Machine-learning estimates, not calculations

zinc-blende GaP, Se on P's site next to interstitial P
functional: ML-predicted HSE06
remark: shallow levels aren't counted
+2/+1 level relative to the VBM: 0.38 eV

Si-I, C_i-Co_i complex
functional: surrogate HSE06
binding energy evaluated at the valence band's top: 0.66 eV

rutile titanium dioxide, diffusion of interstitial vanadium, triply positive
functional: estimated DFT (r2SCAN)
migration barrier: 0.93 eV

α-Al2O3, one Zn atom in place of a host Al atom next to Mo on the Al sublattice
functional: surrogate HSE06
binding energy of the +2 complex: 1.48 eV

polar orthorhombic HfO2, first-neighbour pair formed by the C-on-O substitution and W on the Hf sublattice
functional: surrogate HSE06
remark: shallow levels aren't counted
-4/-6 charge-state transition energy above the VBM: 5.65 eV

β-Ga2O3, N_O substitutional defect and one Al atom in place of a host Ga atom side by side
functional: estimated HSE06
binding energy in the neutral charge state: -0.21 eV

4H-SiC (space group P63mc), Be on the Si sublattice and a single Pt atom replacing Si on neighbouring sites
functional: ML-HSE06
binding energy associated with Be_Si(0) + Pt_Si(+1) → Be_Si–Pt_Si(+1): 0.93 eV

rutile GeO2 (space group P42/mnm), substitutional Al on the Ge site paired with Cr at an interstitial site at nearest-neighbour distance
functional: ML-HSE06
remark: shallow levels aren't counted
energy of the +1/0 transition above the valence band top: 3.06 eV

wurtzite ZnO (space group P63mc), aluminum atom occupying a zinc site paired with a carbon interstitial
functional: ML-HSE06
remark: shallow levels aren't counted
+3/+2 ionization level above the VBM: 0.52 eV

tetragonal ZrO2, mobile interstitial I in the -1 charge state
functional: ML-r2SCAN
rate-limiting migration barrier: 1.15 eV

zinc-blende ZnS, N on S's site next to a vacancy of Zn
functional: ML-predicted HSE06
remark: shallow levels aren't counted
-2/-3 thermodynamic level below the CBM: 1.41 eV

HfZrO4 (space group Pc), complex of Se at an O site and a missing Zr atom, an ordered alloy
functional: ML-predicted HSE06
binding energy for all-neutral constituents: 5.52 eV

TiC, C-site F with an adjacent C vacancy, rock-salt
functional: ML-predicted r2SCAN
hopping barrier for long-range diffusion: 3.59 eV

crystalline InGaZnO4, with Ga and Zn ordered in rows, Ga at a Zn site paired with Mg replacing a Ga atom
functional: ML-estimated HSE06
remark: shallow levels aren't counted
+1/0 ionization level above the VBM: 0.05 eV

GaAs (space group F-43m), W migration by the interstitial mechanism, zinc-blende, charge 0
functional: ML-predicted r2SCAN
migration barrier: 1.28 eV

h-BN (space group P63/mmc), nearest-neighbor pair of an extra, interstitial Cr atom and C at a N site
functional: ML-estimated HSE06
energy released by the reaction C_N(-1) + Cr_i(+1) → C_N–Cr_i(0): 2.15 eV

zinc-blende CdTe (space group F-43m), complex of an extra, interstitial lithium atom and an extra, interstitial nitrogen atom
functional: ML-predicted HSE06
stabilization energy of the pair in Li_i(+1) + N_i(-1) → Li_i–N_i(0): 0.74 eV

α-quartz SiO2 (space group P3221), N on O's site next to interstitial O
functional: surrogate HSE06
energy released by the reaction N_O(-1) + O_i(0) → N_O–O_i(-1): 1.98 eV

LaAlO3, Co_i with charge +2, rhombohedral
functional: ML-estimated r2SCAN
migration barrier: 2.37 eV

AlN, defect pair of a substitutional zirconium impurity at the aluminum site and vanadium at an interstitial site
functional: ML-estimated HSE06 hybrid DFT
pair binding energy for $\mathrm{Zr_{Al}}^{-1}$ + $\mathrm{vanadium_{i}}^{0}$ -> ($\mathrm{Zr_{Al}}$–$\mathrm{vanadium_{i}}$)$^{-1}$ (energy cost of separating the pair): 1.65 eV

β-Si3N4, 1NN complex of an interstitial C atom with one C atom in place of a host N atom
functional: surrogate HSE06
remark: shallow levels aren't counted
transition level above valence band (+1/0): 2.56 eV

fluorite CaF2, nearest-neighbor pair of a Zr_Ca substitution and Re substituting for Ca
functional: ML-HSE06
stabilization energy of the pair in Re_Ca(-2) + Zr_Ca(0) → Re_Ca–Zr_Ca(-2): 1.16 eV

bixbyite Y2O3, nearest-neighbour configuration of N occupying one O site and one Zn atom in place of a host Y atom
functional: ML-estimated HSE06
remark: shallow levels aren't counted
ε(+4/+3) − E_V: 0.3 eV

cuprite Cu2O, interstitial Li atom next to the B_Cu substitutional defect
functional: ML-HSE06
binding energy in the neutral charge state: 0.13 eV

SiGe, ordered as zinc blende (the real alloy is random), V_Si vacancy next to a Cu interstitial
functional: surrogate HSE06
neutral complex dissociation energy: 2.03 eV

diamond-cubic Ge, 1NN complex of Li at an interstitial site with an interstitial H atom
functional: ML-predicted HSE06
binding energy (positive if they attract) (Fermi level at the valence band's top): 0.02 eV

ZnTe (space group F-43m), interstitial Mo atom in charge state +2, zinc-blende
functional: ML-r2SCAN
diffusion barrier: 1.03 eV

zinc-blende InP, substitutional O on the P sublattice paired with a K interstitial
functional: surrogate HSE06
binding energy (positive if they attract) (between neutral defects): 0.57 eV

wurtzite GaN, Ni on Ga's site next to Sn on Ga's site
functional: ML-estimated HSE06
binding energy of the +1 complex: 0 eV